monoclinic Ca<sub>2</sub>Ir<sub>7</sub>P<sub>3</sub>Sc [#8]
functional: ML-r²SCAN
permittivity at 633 nm (ε2): 22.2

CaSb2IrRu [P6/mmm]
functional: ML-r²SCAN
permittivity at 633 nm (ε2): 15.1

tetragonal PdPtSn<sub>2</sub>Sr [#119]
functional: ML-r²SCAN
permittivity at 633 nm (ε2): 8.2

hexagonal LaPdSb [#194]
functional: ML-r²SCAN
permittivity at 633 nm (ε2): 19.7

Y3Ga3ZnAl2 [P-62m]
functional: ML-r²SCAN
permittivity at 633 nm (ε2): 27.6

La3Ni2PdAs3 [P3m1]
functional: ML-r²SCAN
permittivity at 633 nm (ε2): 14.7

monoclinic HfIn<sub>2</sub>Pd<sub>6</sub>Ti<sub>3</sub> [#6]
functional: ML-r²SCAN
permittivity at 633 nm (ε2): 17.4

orthorhombic Au<sub>2</sub>Ir<sub>3</sub>Mg<sub>2</sub>Ti<sub>3</sub>V<sub>4</sub> [#25]
functional: ML-r²SCAN
permittivity at 633 nm (ε2): 29.8

orthorhombic MoTi<sub>3</sub>Zn<sub>2</sub> [#65]
functional: ML-r²SCAN
permittivity at 633 nm (ε2): 27.3

tetragonal Ag<sub>2</sub>Al<sub>3</sub>Zn [#123]
functional: ML-r²SCAN
permittivity at 633 nm (ε2): 19.5

Ta12Zn3Ge [Pmmm]
functional: ML-r²SCAN
permittivity at 633 nm (ε2): 28.0

orthorhombic AgCaGaSb [#47]
functional: ML-r²SCAN
permittivity at 633 nm (ε2): 21.0

monoclinic ReSb<sub>6</sub>Sc<sub>5</sub> [#12]
functional: ML-r2SCAN+rVV10
permittivity at 633 nm (ε2): 15.2

rhombohedral Gd<sub>3</sub>Pt<sub>2</sub> [#148]
functional: ML-r²SCAN
permittivity at 633 nm (ε2): 17.0

trigonal Bi<sub>4</sub>TaTe<sub>4</sub> [#156]
functional: ML-r²SCAN
permittivity at 633 nm (ε2): 25.4

orthorhombic Cu<sub>3</sub>Pt<sub>2</sub> [#65]
functional: ML-r²SCAN
permittivity at 633 nm (ε2): 19.3

antiperovskite Co<sub>3</sub>InN
functional: ML-r²SCAN
permittivity at 633 nm (ε2): 19.2

full-Heusler Ga<sub>2</sub>LiRh
functional: ML-r²SCAN
permittivity at 633 nm (ε2): 5.1

Ba1 Ca1 In8 La1 Sr1 [Pn3̄m]
functional: ML-r²SCAN
permittivity at 633 nm (ε2): 15.9

rhombohedral CaCr<sub>4</sub>S<sub>8</sub>Sn [#160]
functional: ML-r2SCAN+rVV10
permittivity at 633 nm (ε2): 3.6

rhombohedral Au<sub>3</sub>FeZn<sub>4</sub> [#166]
functional: ML-r²SCAN
permittivity at 633 nm (ε2): 20.8

orthorhombic Al<sub>9</sub>Co<sub>2</sub>La<sub>3</sub> [#71]
functional: ML-r²SCAN
permittivity at 633 nm (ε2): 26.1

CoPdCd [P-62m]
functional: ML-r²SCAN
permittivity at 633 nm (ε2): 18.0

cubic GeNb<sub>2</sub>Ni<sub>8</sub> [#216]
functional: ML-r²SCAN
permittivity at 633 nm (ε2): 30.1